Estimates, from a fitted model

ML-estimated room-temperature resistivity [μΩ cm]:
VPdSe (P213): 240
Al5 Mn1: 60
Er1 Ru2 Si3: 140
tetragonal Nb4.27V0.5Te4 (I4/m): 230
B9 Ba2 Re3: 120
Fe1 Sb1: 260
Eu1 P4 Ru2: 350
Ce4Fe2MgSi4: 170